Estimates, from a fitted model

Columns: ML-estimated fundamental gap [electronvolts]; ML-estimated atomic volume [Å³]; ML-estimated melting point [kelvins]; ML-estimated linear thermal expansion coefficient [10⁻⁶/K]; ML-estimated volume modulus [gigapascals]
Si0.9Sb0.1: 0.87, 20.9, 1319, 4.0, 82
Rb3Ta2Br9: 1.16, 32.2, 879, 32.4, 13.1
Mn0.9Y0.1O: 3.21, 11.67, 1776, 11.7, 139
Ba0.98Sr0.02AsTe3: 0.85, 34.5, 990, 18.1, 24.3
YCd2AsO6: 3.64, 13.42, 1678, 7.9, 118
Cs3Nb2SbSe11: 1.39, 31.9, 963, 26.6, 16.8
GaP0.947As0.053: 2.19, 20.4, 1611, 5.1, 85
Ag6O25SiSr6W6: 3.13, 14.64, 1413, 11.1, 80
orthorhombic NaGdGe0.95Ti0.05O4 [Pnma, no. 62]: 4.90, 13.97, 1673, 9.9, 91
CoC2S2N1.98As0.02: 3.14, 16.99, 681, 16.6, 20.8
rhombohedral As4Pb9Se15 [R3m, no. 160]: 0.74, 27.4, 885, 18.2, 35.7
Mg2Ge0.68Si0.32: 0.72, 21.6, 1349, 14.0, 54
rhombohedral As4Ba9S15 [R3m, no. 160]: 2.67, 28.2, 1441, 16.8, 34.5
ZnGa2SiS6: 3.57, 20.9, 1315, 8.7, 48.3
ZnBiPO: 0.75, 19.17, 1003, 13.3, 58
TmLa2BrO4: 5.08, 18.13, 2153, 12.4, 77
Y2TeSe2: 1.87, 30.1, 1880, 9.2, 47.5
P2Sn2Se5: 1.51, 25.4, 787, 15.7, 27.3
Cu1.95Zn1.1Sn0.576Cd0.384Se4: 1.09, 22.7, 1123, 9.2, 60
Na3GaBr6: 3.94, 29.5, 647, 35.0, 15.5
Tl2TeSe2: 0.87, 29.8, 651, 19.9, 21.7
Al0.87Ga0.13As0.2P0.8: 2.28, 20.9, 1999, 4.1, 84
Sn1.01P0.0001In0.0099Ga0.01Te: 0.25, 31.8, 987, 18.9, 37.0
BaGa2SiSe6: 2.82, 26.1, 1228, 11.2, 39.5